Surrogate-model predictions

ML-estimated HSE06 hybrid DFT predicts that palladium replacing carbon neighboring titanium replacing silicon in 4H-silicon carbide (space group P63mc, no. 186) (remark: shallow levels aren't counted) has a trap depth Ec − Et (−/0) of 1.19 eV.

ML-HSE06 hybrid DFT predicts that calcium replacing zirconium neighboring interstitial nickel in monoclinic zirconium dioxide has a complex binding energy (positive means attraction) for Ca_{Zr}^{2-} + Ni_{i}^{+} → (Ca_{Zr}–Ni_{i})^{-} of 0.84 eV.

surrogate HSE06 hybrid DFT gives interstitial beryllium neighboring interstitial sodium in alpha-gallium nitride (remark: shallow levels aren't counted) a trap level Et − Ev (+/3+) of 2.89 eV.

ML-predicted HSE06 hybrid DFT gives chlorine replacing oxygen neighboring sodium replacing aluminum in α-aluminum oxide (space group R-3c, no. 167) a complex binding energy (positive means attraction) for Cl_{O}^{+} + Na_{Al}^{0} → (Cl_{O}–Na_{Al})^{+} of 1.4 eV.

ML-HSE06 hybrid DFT predicts that arsenic replacing oxygen neighboring lanthanum replacing hafnium in m-hafnia (remark: shallow levels aren't counted) has a trap depth Ec − Et (2+/4+) of 3.79 eV.

ML-estimated HSE06 hybrid DFT gives oxygen replacing nitrogen neighboring antimony replacing boron in h-boron nitride (space group P63/mmc, no. 194) a complex binding energy (positive means attraction) for O_{N}^{0} + Sb_{B}^{-} → (O_{N}–Sb_{B})^{-} of 4.51 eV.

surrogate HSE06 hybrid DFT predicts that a vacancy on the oxygen sublattice neighboring interstitial fluorine in ceria (cerium dioxide) has a complex binding energy (positive means attraction) for V_{O}^{+} + F_{i}^{-} → (V_{O}–F_{i})^{0} of 0.89 eV.

surrogate HSE06 hybrid DFT gives vanadium migration by the interstitial mechanism in GeO2 (space group P3121) (α-quartz, charge +3) a migration barrier of 0.85 eV.

estimated HSE06 hybrid DFT predicts that zirconium replacing zinc neighboring a vacancy on the oxygen sublattice in InGaZnO4 (IGZO) (space group P2/m, no. 10) (atomically ordered alloy) (remark: shallow levels aren't counted) has a trap depth Ec − Et (2+/4+) of 1 eV.

ML-estimated HSE06 hybrid DFT gives carbon replacing aluminum neighboring sulfur replacing oxygen in rhombohedral LAO (remark: shallow levels aren't counted) a trap level Et − Ev (+/3+) of 1.59 eV.

ML-predicted HSE06 hybrid DFT gives aluminum replacing zinc neighboring interstitial fluorine in wurtzite zinc oxide (space group P63mc, no. 186) (remark: shallow levels aren't counted) a trap level Et − Ev (0/+) of 0.07 eV.

ML-estimated r2SCAN meta-GGA gives interstitial zinc (Zn_{i}) diffusion in β-silicon nitride (space group P63/m, no. 176) (+2 charge state) a migration barrier of 0.04 eV.

ML-predicted HSE06 hybrid DFT gives Ga on Si's site next to Nb on Hf's site in HfSiO4 (space group I41/amd) (remark: shallow levels aren't counted) a trap level Et − Ev (−/0) of 4.2 eV.

surrogate HSE06 hybrid DFT predicts that interstitial Cl next to interstitial F in MgO (space group Fm-3m) has a complex binding energy (positive means attraction) for Cl_{i}^{-} + F_{i}^{-} → (Cl_{i}–F_{i})^{2-} of 0.18 eV.

ML-predicted HSE06 hybrid DFT predicts that a lattice vacancy neighboring interstitial cobalt in diamond cubic silicon (space group Fd-3m, no. 227) has a complex binding energy (positive means attraction) for neutral pair from neutral constituents of 2.11 eV.

ML-r2SCAN meta-GGA gives interstitial barium (Ba_{i}) diffusion in wurtzite aluminum nitride (space group P63mc, no. 186) (+2 charge state) a migration barrier of 1.17 eV.